1. Ga2TeSeS [#9]: ML-r2SCAN+rVV10 (remark: without LO-TO splitting) ω_max(Γ) 371 1/cm
2. Na2MoO3(SO3) [#198]: ML-r2SCAN (remark: without LO-TO splitting) ω_max(Γ) 1117 1/cm
3. YGaS3 [Pcca]: ML-r2SCANh (remark: without LO-TO splitting) ω_max(Γ) 415 1/cm
4. K2P2N3F21 [#4]: ML-r2SCAN (remark: without LO-TO splitting) ω_max(Γ) 1356 1/cm
5. LaAlBr6 [#15]: ML-r2SCAN (remark: without LO-TO splitting) ω_max(Γ) 381 1/cm
6. LuZrO3F [#166]: ML-r2SCAN (remark: without LO-TO splitting) ω_max(Γ) 688 1/cm
7. Zr3TiCu27SiRh [#62]: ML-r2SCAN (remark: without LO-TO splitting) ω_max(Γ) 331 1/cm
8. Y3Sc3P2O14 [#31]: ML-r2SCAN (remark: without LO-TO splitting) ω_max(Γ) 1031 1/cm
9. Ca5Sb3 [P63/mcm]: ML-r2SCAN (remark: without LO-TO splitting) ω_max(Γ) 244 1/cm
10. ScAg2AsF10 [#107]: ML-r2SCAN (remark: without LO-TO splitting) ω_max(Γ) 699 1/cm
11. NaCdBiTi3O3F12 [#9]: ML-r2SCANh (remark: without LO-TO splitting) ω_max(Γ) 891 1/cm
12. TiP2S6 [#43]: ML-r2SCAN (remark: without LO-TO splitting) ω_max(Γ) 623 1/cm
13. Li2Cr2O7 [#43]: ML-r2SCAN+rVV10 (remark: without LO-TO splitting) ω_max(Γ) 1042 1/cm
14. Nd4Mn2GeIrSe12 [#7]: ML-PBEsol+U (remark: without LO-TO splitting) ω_max(Γ) 273 1/cm
15. CuZrO3 [#2]: ML-HSEsol (remark: without LO-TO splitting) ω_max(Γ) 718 1/cm
16. CaCdSnHgTe3Se [#31]: ML-r2SCANh (remark: without LO-TO splitting) ω_max(Γ) 209 1/cm
17. Mn5HgSe3S3 [P2]: ML-r2SCAN (remark: without LO-TO splitting) ω_max(Γ) 306 1/cm
18. BiPdTe [#198]: ML-r2SCAN (remark: without LO-TO splitting) ω_max(Γ) 155 1/cm
19. SrSi2O5 [#5]: ML-r2SCAN (remark: without LO-TO splitting) ω_max(Γ) 1085 1/cm
20. OsSn3 [#136]: ML-r2SCAN (remark: without LO-TO splitting) ω_max(Γ) 228 1/cm
21. ordered Mg0.25Hg0.75Se [#215]: ML-r2SCAN+rVV10 (remark: without LO-TO splitting) ω_max(Γ) 279 1/cm
22. LaPuTh3InN8 [#2]: ML-r2SCAN (remark: without LO-TO splitting) ω_max(Γ) 664 1/cm
23. Ni(IO3)(OH) [#62]: ML-r2SCAN+rVV10 (remark: without LO-TO splitting) ω_max(Γ) 3628 1/cm
24. KMgHF2 [#9]: ML-r2SCAN+rVV10 (remark: without LO-TO splitting) ω_max(Γ) 1193 1/cm